Surrogate-model predictions

formula & functional & remark & W$_{sep}$ [J m-2] \\
\hline
Pm$\bar{3}$m YPt$_{3}$ (111) deposited on R$\bar{3}$m Sb$_{2}$Te$_{3}$ (0001) & estimated r²SCAN+rVV10 & this method failed a lab check: work of separation & 1.29 \\
Im$\bar{3}$m Mo (110) deposited on Fm$\bar{3}$m ZrO$_{2}$ (110) & estimated r²SCAN+rVV10 & this method failed a lab check: work of separation & 2 \\
Au(111) on NaCl(001) (rock salt structure) & estimated r²SCAN+rVV10 & this method failed a lab check: a work of adhesion's change between two substrates & 0.41 \\
Fd-3m LaRu2(100) on Pnma Ni2Ge(001) & estimated r²SCAN+rVV10 & - & 3.63 \\
Pm$\bar{3}$m TiRu (111) deposited on Pbam Y$_{4}$C$_{5}$ (110) & estimated r²SCAN+rVV10 & - & 3.1 \\
Pm$\bar{3}$m TmMg (100) deposited on Fm$\bar{3}$m ThGe (100) & estimated r²SCAN+rVV10 & - & 2.13 \\
Fm$\bar{3}$m PtIn$_{2}$ (110) deposited on Pm$\bar{3}$m VIr$_{3}$ (100) & estimated r²SCAN+rVV10 & - & 3.64 \\
P4/mmm MnIr (112) deposited on Fm$\bar{3}$m LiCl (100) & estimated r²SCAN+rVV10 & this method failed a lab check: work of separation & 0.59 \\
P$\bar{6}$2m Pd$_{2}$Ge (11$\bar{2}$1) deposited on P$\bar{6}$m2 WN (0001) & estimated r²SCAN+rVV10 & - & 4.34 \\
P6$_{3}$/mmc MnBi (10$\bar{1}$0) deposited on Im$\bar{3}$m Ra (110) & estimated r²SCAN+rVV10 & - & 1.22 \\
P4/mcc NbTe$_{4}$ (110) deposited on Cmcm Nb$_{2}$B$_{3}$ (010) & estimated r²SCAN+rVV10 & - & 2.44 \\
Fd-3m Bi2Ru2O7(111) on Pnma MoGe2(001) & estimated r²SCAN+rVV10 & - & 2.97 \\
Bi(0001) on ZrSi2(001) (C49 structure) & estimated r²SCAN+rVV10 & this method has passed no lab check, and failed one on pairs that react & 0.79 \\
P6$_{3}$/mmc Cd (10$\bar{1}$1) deposited on Fddd Sc$_{2}$Te$_{3}$ (001) & estimated r²SCAN+rVV10 & this method failed a lab check: work of separation & 0.6 \\
P$\bar{3}$m1 NiTe$_{2}$ (0001) deposited on P2$_{1}$/m PbTi$_{3}$O$_{7}$ (001) & estimated r²SCAN+rVV10 & this method failed a lab check: work of separation & 0.46 \\
Fm$\bar{3}$m ZrN (100) deposited on P6$_{4}$22 TaSi$_{2}$ (10$\bar{1}$0) & estimated r²SCAN+rVV10 & - & 2.74 \\
P2$_{1}$/c Pt$_{5}$Se$_{4}$ (001) deposited on P2$_{1}$2$_{1}$2$_{1}$ KAs (001) & estimated r²SCAN+rVV10 & this method failed a lab check: work of separation & 0.74 \\
Zr (0001)/molybdenum disilicide-type MoSi$_{2}$ (001) interface & estimated r²SCAN+rVV10 & this method has passed no lab check, and failed one on pairs that react & 4.22 \\
Ce (111)/CuAl2-type Ta$_{2}$Si (101) interface & estimated r²SCAN+rVV10 & this method has passed no lab check, and failed one on pairs that react & 3.21 \\
Pmn21 WTe2(001) on P63/mmc PtSb(10-11) & estimated r²SCAN+rVV10 & - & 0.78 \\
Pm$\bar{3}$m PrHg (100) deposited on I$\bar{4}$ ZnGa$_{2}$S$_{4}$ (100) & estimated r²SCAN+rVV10 & this method failed a lab check: work of separation & 2.45 \\
C2/m Sr$_{2}$Ru$_{3}$O$_{10}$ (100) deposited on P4/mmm FePt (001) & estimated r²SCAN+rVV10 & - & 2.28 \\
P4$_{1}$2$_{1}$2 MgAs$_{4}$ (100) deposited on P$\bar{4}$m2 Si$_{3}$Ge (110) [diamond structure (100)] & estimated r²SCAN+rVV10 & - & 1.33 \\
Cmmm Nb$_{5}$B$_{6}$ (010) deposited on Pnma Li$_{3}$PO$_{4}$ (100) & estimated r²SCAN+rVV10 & this method failed a lab check: work of separation & 0.74 \\
Fd-3m LuIr2(110) on Pnma GaO2H(100) & estimated r²SCAN+rVV10 & this method failed a lab check: work of separation & 1.83 \\
Fm$\bar{3}$m BaTe (100) deposited on F$\bar{4}$3m BeTe (100) & estimated r²SCAN+rVV10 & - & 0.62 \\
Fm-3m VN(100) on Pnma CsPbBr3(010) & estimated r²SCAN+rVV10 & this method failed a lab check: work of separation & 0.61 \\
Pb (001)/W5Si3-type Mo$_{5}$Si$_{3}$ (101) interface & estimated r²SCAN+rVV10 & this method has passed no lab check, and failed one on pairs that react & 1.92 \\
Pmmn Cu3Al(100) on R-3m CsICl2(01-12) & estimated r²SCAN+rVV10 & this method failed a lab check: work of separation & 0.87 \\
Pnnm Ti$_{2}$Se (100) deposited on Fm$\bar{3}$m Ag (111) & estimated r²SCAN+rVV10 & - & 2.16 \\
Hf (0001)/scheelite-type CaMoO$_{4}$ (001) interface & estimated r²SCAN+rVV10 & this method failed a lab check: a work of adhesion's change between two substrates & 2.91 \\
In(101) on WO2(111) (tugarinovite structure) & estimated r²SCAN+rVV10 & this method has passed no lab check, and failed one on pairs that react & 1 \\